# Learned estimates of DFT results for materials that may not exist (not simulated directly)

| Crystal | Space group | Functional | ε(0) |
|---|---|---|---|
| Na2Dy3U2I17 | P2_1/m, no. 11 | ML-r²SCAN and r²SCAN+rVV10 | 7.9 |
| Ba3InP3 | Cmce, no. 64 | ML-r²SCANh | 20.1 |
| Rb4NpPu3S8 | R-3m, no. 166 | ML-r²SCAN | 13.6 |
| SbO(VO4) | P2_12_12_1, no. 19 | ML-HSE | 9.2 |
| TlPb4Sb3O13 | R3m, no. 160 | ML-r²SCAN | 37.0 |
| Ag2BeSnS4 | I-4, no. 82 | ML-r²SCAN | 9.4 |
| calcium ruthenium trioxide (CaRuO3) | P6_322, no. 182 | ML-PBEsol+U | 16.4 |
| BiNb7O19 | P-6c2, no. 188 | ML-r²SCANh | 68 |